{"compound": "interface of SrSnO3 with BiScO3, pseudomorphic on KSbO3(001)", "method": "an ML model of a dielectric-dependent hybrid+SOC", "remark": "this method failed a lab check", "band offset VBM(SrSnO3) − VBM(BiScO3) [eV]": -1.56}
{"compound": "tetragonal SrCu2S2", "space_group": "I41/amd", "method": "ML-r2SCAN meta-GGA", "electronic part of the relative permittivity at the r²SCAN level": 5.82}
{"compound": "Ni (100)/monolayer α-In2Se3 (tetrahedral In down) junction", "method": "ML-r2SCAN+rVV10 with HSE06 band edges", "remark": "this method failed a lab check", "n-type Schottky barrier [eV]": 0.23}
{"compound": "wurtz-stannite Ag2CdGeS4", "system": "point defect Sr_Ag, growth conditions giving the lowest defect formation energy", "method": "ML-r2SCAN with HSE06 band edges", "remark": "further charges may be stable", "formation energy (EF = Eg/2) [eV]": 1.04}
{"compound": "P0.48B0.26Si0.26O2.11 glass", "method": "ML-r2SCAN+rVV10", "remark": "a learned potential made the glass", "energy of formation ΔEf [eV per atom]": -2.50}
{"compound": "orthorhombic ordered GeTe0.8Se0.2", "space_group": "Imm2", "system": "point defect V_Te", "method": "ML-HSE06 hybrid DFT", "remark": "further charges may be stable", "transition level ε(1-/0) measured from the VBM [eV]": 0.00}
{"compound": "cubic LaZn (110)/kesterite Cu2ZnSnS4 (100) stack", "method": "ML-r2SCAN+rVV10 with HSE06 band edges", "remark": "this method failed a lab check", "n-type Schottky barrier [eV]": 0.24}
{"compound": "non-crystalline Fe0.58Co0.24Hf0.18", "method": "ML-r2SCAN meta-GGA", "remark": "a learned potential made the glass", "gravimetric density [g cm⁻³]": 9.81}
{"compound": "Al0.52B0.41Si0.07O1.53 glass", "method": "ML-r2SCAN meta-GGA", "remark": "a learned potential made the glass", "static dielectric constant": 5.94}
{"compound": "Si0.51La0.3Ti0.13Y0.06O1.82 glass", "method": "ML-r2SCAN meta-GGA", "remark": "a learned potential made the glass", "per-atom formation energy [eV per atom]": -3.27}
{"compound": "Si0.6Sr0.32Ti0.08O1.68 glass", "method": "ML-r2SCAN meta-GGA", "remark": "a learned potential made the glass", "per-atom formation energy [eV per atom]": -3.08}
{"compound": "tetragonal K2B2Se3O10", "space_group": "I-42d", "method": "ML-r2SCAN meta-GGA", "predicted band gap Eg [eV]": 4.85}
{"compound": "monoclinic SrCaTiGeO6", "space_group": "Pc", "method": "ML-r2SCANh", "high-frequency dielectric constant": 4.49}
{"compound": "hexagonal Au5Bi2(10-10) slab", "space_group": "P63cm", "method": "ML-r2SCAN meta-GGA", "γ_surf [J m-2]": 0.53}
{"compound": "PdSi contact on β-Ga2O3 (010)", "method": "ML-r2SCAN meta-GGA", "energy per unit interface area [J m-2]": 0.76}
{"compound": "orthorhombic La6Na6O17", "space_group": "P2221", "method": "ML-r2SCAN meta-GGA", "shear elastic modulus [GPa]": 37.4}
{"compound": "Ba3Au/a-SiO2", "method": "ML-r2SCAN meta-GGA", "remark": "a learned potential made the glass; this method failed a lab check", "EWF [eV]": 2.82}
{"compound": "trigonal Pb3Ga3Ge2TmO14", "space_group": "P321", "system": "Pb_i diffusion, ion charge: 2, path: the easiest", "method": "ML-HSE06 on a learned potential's paths", "migration barrier [eV]": 0.37}
{"compound": "V8SnY", "space_group": "C2221", "system": "(331) surface", "method": "ML-DFT (PBEsol)", "γ_surf [J m-2]": 2.11}
{"compound": "tetragonal Ni3P (100) deposited on ferroelectric orthorhombic ZrO2 (110)", "method": "ML-r2SCAN+rVV10", "remark": "this method failed a lab check", "work of separation per unit area [J m-2]": 1.79}
{"compound": "orthorhombic ordered Ge0.5Si0.5As", "space_group": "Pnma", "method": "ML-r2SCAN+rVV10", "hole mass [m₀]": 0.47}
{"compound": "trigonal SrSiTeO6", "space_group": "P312", "system": "point defect O_i", "method": "ML-r2SCAN with HSE06 band edges", "remark": "further charges may be stable", "transition level ε(1-/0) measured from the VBM [eV]": 3.77}
{"compound": "MoSi2 (110)/monolayer α-In2Se3 (tetrahedral In down) junction", "method": "ML-r2SCAN+rVV10 with HSE06 band edges", "remark": "this method failed a lab check", "n-type Schottky barrier [eV]": 0.15}
{"compound": "orthorhombic NaVOF4·H2O", "space_group": "Pna21", "method": "ML-r2SCAN meta-GGA", "electron effective mass m* [m₀]": 23.4}
{"compound": "monoclinic Li3Mg2NbN4(010) slab", "space_group": "C2/c", "system": "from the bulk band edges", "method": "ML-r2SCAN meta-GGA", "ionization energy [eV]": 4.13}
{"compound": "spinel Sc2ZnSe4", "method": "ML-r2SCAN+rVV10", "remark": "without LO-TO splitting", "maximum zone-center phonon frequency (no LO-TO splitting) [cm⁻¹]": 305}
{"compound": "tetragonal WGeO4", "space_group": "I41md", "system": "neutral point defect V_W, W-rich chemical potentials", "method": "ML-r2SCAN+U", "energy of formation [eV]": 2.22}
{"compound": "ScAl3", "space_group": "Pm-3m", "method": "ML-r2SCAN meta-GGA", "heat of formation [eV per atom]": -0.49}
{"compound": "YCu2 contact on CdSe (000-1)", "method": "ML-r2SCAN meta-GGA", "energy per unit interface area [J m-2]": -1.36}
{"compound": "La0.5Y0.5Al0.5Ga0.5O3/BiAlO3 on Sr0.5Pb0.5TiO3(001)", "method": "an ML model of a dielectric-dependent hybrid+SOC", "remark": "this method failed a lab check", "band offset CBM(BiAlO3) − CBM(La0.5Y0.5Al0.5Ga0.5O3) [eV]": -3.03}
{"compound": "triclinic Cu4Mo5O17", "space_group": "P-1", "method": "ML-r2SCAN+U", "heat of formation [eV per atom]": -1.62}
{"compound": "C4H4Li2O6", "space_group": "Cc", "system": "(010) surface, from the bulk band edges", "method": "ML-r2SCAN meta-GGA", "ionization energy [eV]": 6.81}